Machine-learning estimates, not calculations

* R-3 La4Ti3O12(0001) on Fd-3m CoAl2O4(111): ML-r2SCAN+rVV10 work of separation 1.34 J/m²
* film of A15 Nb3Au(110) on fcc thorium(111): ML-r2SCAN+rVV10 work of separation 3.3 J/m²
* film of hexagonal strontium(10-11) on hexagonal chromium aluminum carbide (0001): ML-r2SCAN+rVV10 work of separation 2.04 J/m²
* film of tetragonal Ta2Ni(101) on antifluorite dirhodium phosphide (111): ML-r2SCAN+rVV10 work of separation 4.22 J/m²
* film of bcc niobium(110) on MAX-phase V2GaC(0001): ML-r2SCAN+rVV10 work of separation 4.97 J/m²
* film of cubic barium zirconate (100) on tetragonal tin dioxide (110): ML-r2SCAN+rVV10 work of separation 1.55 J/m²
* Fd-3m YNi2(100) on Pm-3m PdCu3(100): ML-r2SCAN+rVV10 work of separation 3.54 J/m²
* film of tetragonal CoGa3(111) on hexagonal aluminum diboride (0001): ML-r2SCAN+rVV10 work of separation 2.38 J/m²
* film of hexagonal scandium monotelluride (10-10) on titanium disilicide (001) (Fddd): ML-r2SCAN+rVV10 work of separation 1.1 J/m²
* Fm-3m Au(111) on Im-3m K(110): ML-r2SCAN+rVV10 work of separation 1.33 J/m²
* film of tetragonal Y2BiO2(103) on cubic gallium arsenide (110): ML-r2SCAN+rVV10 (remark: this method failed a lab check: work of separation) work of separation 0.75 J/m²
* film of rhombohedral diyttrium carbide (10-14) on cubic potassium oxide (110): ML-r2SCAN+rVV10 (remark: this method failed a lab check: work of separation) work of separation 1.34 J/m²
* P4/mmm TaRu(110) on P4/nbm BaAl2Te4(100): ML-r2SCAN+rVV10 (remark: this method failed a lab check: work of separation) work of separation 1.85 J/m²
* film of tetragonal HgCdTe2(100) [zincblende (110)] on zircon-type gadolinium vanadate (100): ML-r2SCAN+rVV10 work of separation 0.5 J/m²
* film of orthorhombic osmium diphosphide (101) on pyrite-type ruthenium diselenide (100): ML-r2SCAN+rVV10 work of separation 2.62 J/m²
* indium(101) on a thorium dioxide (111) substrate: ML-r2SCAN+rVV10 (remark: this method failed a lab check: a work of adhesion's change between two substrates) work of separation 0.54 J/m²
* Pm-3m VRh3(110) on Fm-3m Cu(110): ML-r2SCAN+rVV10 work of separation 3.89 J/m²
* film of CrB-type nickel monoboride (010) on hexagonal molybdenum mononitride (10-10): ML-r2SCAN+rVV10 work of separation 3.02 J/m²
* film of hexagonal technetium(0001) on cubic LaRh2(111): ML-r2SCAN+rVV10 work of separation 3.21 J/m²
* film of B2 TiRe(111) on CsCl-type HoHg(111): ML-r2SCAN+rVV10 work of separation 3.42 J/m²
* P42/mnm MoO2(101) on Pnma Ni2Si(001): ML-r2SCAN+rVV10 work of separation 2.55 J/m²
* film of cementite-type Cr3C(001) on cubic niobium carbide (100): ML-r2SCAN+rVV10 work of separation 4.08 J/m²
* Fm-3m PbTe(100) on I4/mmm OsAl2(101): ML-r2SCAN+rVV10 work of separation 1.59 J/m²
* I4/mmm MoSi2(101) on Pm-3n V3Si(110): ML-r2SCAN+rVV10 work of separation 4.81 J/m²